Estimated by a model fitted to DFT

surrogate r2SCAN meta-GGA predicts that the Pd–vacancy pair moving on the C sublattice in diamond-cubic carbon (2- charge state) has a migration barrier of 8.32 eV.
ML-estimated HSE06 hybrid DFT gives the Ge–vacancy pair in diamond cubic silicon a binding energy of the complex for neutral pair from neutral constituents (energy released on pairing) of 0.43 eV.
surrogate HSE06 hybrid DFT gives Ga on Al's site next to interstitial Cl in wurtzite AlN [P63mc] a binding energy of the complex for Ga$_{\mathrm{Al}}^{0}$ + Cl$_{\mathrm{i}}^{-}$ ⇌ (Ga$_{\mathrm{Al}}$-Cl$_{\mathrm{i}}$)$^{-}$ (energy released on pairing) of 0.23 eV.
estimated r2SCAN meta-GGA gives the F–vacancy pair moving on the O sublattice in anatase titanium dioxide (3+ charge state) a migration barrier of 1.16 eV.
estimated r2SCAN meta-GGA predicts that the P–vacancy pair moving on the Ga sublattice in zincblende gallium arsenide (1- charge state) has a migration barrier of 2.69 eV.
ML-estimated HSE06 hybrid DFT gives a P-on-O substitution paired with an In vacancy defect in bixbyite indium oxide [Ia$\bar{3}$] a binding energy of the complex for P$_{\mathrm{O}}^{0}$ + v$_{\mathrm{In}}^{0}$ ⇌ (P$_{\mathrm{O}}$-v$_{\mathrm{In}}$)$^{0}$ (energy released on pairing) of 5.34 eV.
estimated HSE06 hybrid DFT predicts that S on O's site next to interstitial C in beta-Ga2O3 [C2/m] has a binding energy of the complex for Fermi level at the conduction band minimum (energy released on pairing) of 0.08 eV.
ML-predicted HSE06 hybrid DFT gives a S-on-O substitution paired with interstitial F in quartz (silica) [P3$_2$21] a binding energy of the complex for neutral pair from neutral constituents (energy released on pairing) of 1.96 eV.
ML-predicted HSE06 hybrid DFT gives an Ag-on-Si substitution paired with an Au-on-Ge substitution in zincblende SiGe [F$\bar{4}$3m] (atomically ordered alloy) a binding energy of the complex for neutral pair from neutral constituents (energy released on pairing) of 1.13 eV.
ML-predicted HSE06 hybrid DFT predicts that interstitial F paired with interstitial vanadium in theta-alumina (remark: shallow levels aren't counted) has a (0/−) defect level above the top of the valence band of 5.75 eV.
surrogate HSE06 hybrid DFT predicts that Ru on Si's site next to interstitial Co in 3C-SiC [F-43m] (remark: shallow levels aren't counted) has a (2+/+) defect level above the top of the valence band of 0.89 eV.
ML-predicted HSE06 hybrid DFT predicts that a Re-on-Ga substitution paired with an In self-interstitial in CuAu-I ordered InGaAs$_2$ [P$\bar{4}$m2] (atomically ordered alloy) (remark: shallow levels aren't counted) has a (2+/+) defect level above the top of the valence band of 0.08 eV.